# Predictions of a model fitted to DFT for materials that may not exist

LiAlSi₃Hg (space group I222, no. 23) was studied in ML-DFT (r2SCAN), where its average sound velocity equals 3.3 km s⁻¹.

MgSr₂Te₃ (space group Immm, no. 71) was studied in ML-r²SCAN+rVV10, where its average sound velocity equals 2.4 km s⁻¹.

Pt₇Ga₂Y₃ (space group Cmmm, no. 65) was studied in ML-DFT (r2SCAN), where its average sound velocity equals 2.3 km s⁻¹.

Within ML-DFT (r2SCAN), DyMgSi₃NiRh (space group I4₁md, no. 109) is found to have an average sound velocity of 3.5 km s⁻¹.

Within ML-DFT (r2SCAN), NiRhB (space group Pmn2₁, no. 31) is found to have an average sound velocity of 3.3 km s⁻¹.

Within ML-DFT (r2SCAN), ZnCu₄Au₅ (space group P4/mmm, no. 123) is found to have an average sound velocity of 1.5 km s⁻¹.

Pb₂HgLi (space group P4/mmm, no. 123) was studied in ML-DFT (r2SCAN), where its average sound velocity equals 1.09 km s⁻¹.

Mn₃O₄F₂ (space group Cm, no. 8) was studied in ML-r²SCAN+U, where its average sound velocity equals 4.1 km s⁻¹.

Within ML-DFT (r2SCAN), Mn₂ZrBC (space group I4mm, no. 107) is found to have an average sound velocity of 4.9 km s⁻¹.

Bi₂TiY₆Te₃ (space group C2/m, no. 12) was studied in ML-r²SCAN+rVV10, where its average sound velocity equals 2.6 km s⁻¹.

Within ML-DFT (r2SCAN), MnRhIn (space group P63/mmc) is found to have an average sound velocity of 2.4 km s⁻¹.

DyAgTl (space group P63/mmc) was studied in ML-DFT (r2SCAN), where its average sound velocity equals 1.9 km s⁻¹.

RhPt₃Sr (space group I4/mmm, no. 139) was studied in ML-DFT (r2SCAN), where its average sound velocity equals 2.5 km s⁻¹.

Within ML-DFT (r2SCAN), Y₄La₅Ca (space group P4/mmm, no. 123) is found to have an average sound velocity of 2.2 km s⁻¹.

Mg₃IrSc₂ (space group Cmmm, no. 65) was studied in ML-DFT (r2SCAN), where its average sound velocity equals 2.9 km s⁻¹.

Ca₆Sc₃In₃Te₆Pb₄ (space group P2₁/m, no. 11) was studied in ML-DFT (r2SCAN), where its average sound velocity equals 2.3 km s⁻¹.

NiThSi₂ (space group Cmcm, no. 63) was studied in ML-DFT (r2SCAN), where its average sound velocity equals 3.5 km s⁻¹.

Nd₈P₄S₃ (space group C2/m, no. 12) was studied in ML-r²SCAN+rVV10, where its average sound velocity equals 3.2 km s⁻¹.

Be₁₃Sc (space group Fm3̄c, no. 226) was studied in ML-DFT (r2SCAN), where its average sound velocity equals 7.2 km s⁻¹.

Sc₂YNa₃Se₆ (space group C2, no. 5) was studied in ML-DFT (r2SCAN), where its average sound velocity equals 3.0 km s⁻¹.

CuFe2(PO4)2(OH)2 (space group P-1) was studied in ML-r²SCAN+U, where its average sound velocity equals 4.0 km s⁻¹.

Within ML-DFT (r2SCAN), Cr2InAg6B2Ir2 (space group P-6m2) is found to have an average sound velocity of 2.4 km s⁻¹.

Ti₂P₅O₁₆ (space group P2/c, no. 13) was studied in ML-r²SCAN+U, where its average sound velocity equals 4.1 km s⁻¹.

Sn₂Te₃ (space group P3̄m1, no. 164) was studied in ML-DFT (r2SCAN), where its average sound velocity equals 1.3 km s⁻¹.